Estimates, from a fitted model

Columns: ML-estimated atomic volume [Å³]; ML-estimated Debye temperature [K]
CoNdLa5O10 is 14.88 380
Ce3SiAg3Te8 is 29.8 170
Na4PdEu (F-43m, cubic) is 33.0 160
I-42m Cu1.8Ag0.2HgSiSe4 is 22.5 220
Mn5Ge9 is 14.90 380
C7S3F4 is 14.91 200
FeInEr is 20.4 250
Ca3NbO6 is 13.04 520
SnZn2Sr5 (I4/mcm, tetragonal) is 37.2 180
CuSiS3 is 20.1 290
Ca2Sb2H10SeCl2O11 is 11.78 330
Mn2K3O4 is 16.36 330
AlS3 is 21.0 310
Sn6Li4Se3O16 is 12.85 380
CoH2Ca2I2BrO2 is 20.8 190
Al0.9In0.1Te3 is 32.9 170
CuAgZn2S4 is 19.61 280
CdCrCl6 is 23.7 200
Mo2LiP3O13 is 12.71 450
CoNd2CaO5 is 13.39 400
Pd4P2O9 is 13.10 310
SiB11H15C4I6 is 15.28 210
SnNa6C7Br3O15 is 15.37 290
SbS is 25.5 200